Estimated by a model fitted to DFT

[ML-predicted r²SCAN+rVV10] cubic triiron aluminide (100)/orthorhombic SrNbO3(101): work of separation = 3.92 J/m²
[ML-predicted r²SCAN+rVV10] P-62m Pd2Si(11-21) on R-3 La4Ti3O12(0001) (remark: this method failed a lab check: work of separation): work of separation = 1.23 J/m²